Machine-learning estimates, not calculations

ZrO2 (P21/c), Ru atom at an interstitial site in the 0 charge state, monoclinic | ML-r2SCAN | migration barrier 2.47 eV
wurtzite AlN, In_Al-Mn_Al pair | surrogate HSE06 (remark: shallow levels aren't counted) | ε(+2/+1) − E_V 0.66 eV
monoclinic Ga2O3, complex of a carbon atom occupying an oxygen site and a K_Ga substitution | ML-HSE06 | association energy for C_O(0) + K_Ga(-2) → C_O–K_Ga(-2) -0.22 eV
HfZrO4 (Pc), Zn substituting for Hf with O at an interstitial site as its nearest neighbour, an ordered alloy | estimated HSE06 (remark: shallow levels aren't counted) | -2/-4 level below the conduction band minimum 2.96 eV
4H-SiC, nearest-neighbour pair of the In_C substitutional defect and one B atom in place of a host Si atom | estimated HSE06 | neutral-state association energy 2.98 eV
Ge (Fd-3m), Cr hopping via vacancies, diamond-cubic, on Ge's site, paired with a vacancy of Ge, charge -2 | estimated r2SCAN | migration enthalpy 1.33 eV
α-CaF2, Ga_Ca-Re_Ca complex | ML-HSE06 (remark: shallow levels aren't counted) | E_C − ε(+4/+3) 7.12 eV
Si (Fd-3m), substitutional N on the Si sublattice diffusing with a Si vacancy, q = +1, diamond-cubic | surrogate HSE06 | migration barrier 2.91 eV
rutile SnO2, carbon at an oxygen site next to magnesium replacing a tin atom | ML-estimated HSE06 | neutral-state association energy 5.79 eV
c-In2O3, Al on In's site next to C on In's site | surrogate HSE06 | neutral-state association energy 0.4 eV
HfO2 (P21/c), In substituting Hf and migrating via a Hf vacancy in charge state -5, monoclinic | ML-HSE06 | migration barrier 2.52 eV
InGaZnO4, Fe_int carrying total charge +1, ordered crystalline | ML-r2SCAN | migration barrier 0.37 eV
rutile GeO2, complex of a vacancy on the O site and interstitial Cu | surrogate HSE06 | neutral-state association energy 1.75 eV
SnO (P4/nmm), migration of interstitial Fe, tetragonal, charge 0 | ML-estimated r2SCAN | long-range migration barrier 0.7 eV
B4 ZnO, Ca_Zn-Sn_Zn pair | ML-estimated HSE06 | binding energy (attraction positive) for Ca_Zn(0) + Sn_Zn(+1) → Ca_Zn–Sn_Zn(+1) 0.03 eV
bulk hexagonal BN, nearest-neighbor pair of N substituting for B and substitutional Fe on the B sublattice | estimated HSE06 | complex binding energy with E_F at the valence band's top 0.32 eV